Mg14CoAlO16 [Pmmm, No. 47] by ML-r²SCAN+U and HSE06 => ε(0) 10.3
SrSn2S3 [P2_1/m, No. 11] by ML-r²SCAN and r²SCAN+rVV10 => ε(0) 27.2
ZrP2O7 [Pa-3] by ML-DFT (r2SCAN) => ε(0) 8.5
SrBe2(InO3)2 [C2/m, No. 12] by ML-DFT (r2SCAN) => ε(0) 10.7
tricalcium aluminate [I4/mmm, No. 139] by ML-DFT (r2SCAN) => ε(0) 16.0
sodium orthotantalate [Pnma, No. 62] by ML-hybrid DFT (HSE06) => ε(0) 5.58
BeZnP4 [C2, No. 5] by ML-HSEsol => ε(0) 9.4
dithorium oxide phosphate [Cmce, No. 64] by ML-DFT (r2SCAN) => ε(0) 9.4
NaInTa4O4F16 [C2] by ML-r²SCANh => ε(0) 9.2
Ag9P14Se7F3 [P2_1, No. 4] by ML-DFT (r2SCAN) => ε(0) 9.8
ScZn13AgTe12S3 [P-1, No. 2] by ML-HSE06+D3 => ε(0) 10.5
Sr4Mo2O9 [C2/c] by ML-hybrid DFT (HSE06) => ε(0) 23.7
MgFeTlO4 [P1, No. 1] by ML-DFT (r2SCAN) => ε(0) 14.5
Gd2(CO3)3 [I2_13, No. 199] by ML-DFT (r2SCAN) => ε(0) 8.4
Ba2V2S7 [C2/m, No. 12] by ML-DFT (r2SCAN) => ε(0) 12.6
nitric acid monohydrate [R3, No. 146] by ML-r²SCAN and r²SCAN+rVV10 => ε(0) 4.34
K2RbSb3O9 [C2/c] by ML-DFT (r2SCAN) => ε(0) 9.6
P2Mg3 [P2_1/c, No. 14] by ML-r²SCAN and r²SCAN+rVV10 => ε(0) 13.8
MgSeO4 [Cmcm] by ML-DFT (r2SCAN) => ε(0) 6.6
K2SrTh2Mo6O24 [P-1, No. 2] by ML-DFT (r2SCAN) => ε(0) 11.4
K2Sr6Eu3Ta3AuO20 [C2/c, No. 15] by ML-DFT (r2SCAN) => ε(0) 23.3
TlLu(VO4)2 [I-4, No. 82] by ML-r²SCAN+U and HSE06 => ε(0) 19.4
Y2Be3Fe6Ag4Te9O8 [Cmc21] by ML-DFT (r2SCAN) => ε(0) 18.0
LaGe3N5 [Pna2_1, No. 33] by ML-DFT (r2SCAN) => ε(0) 17.2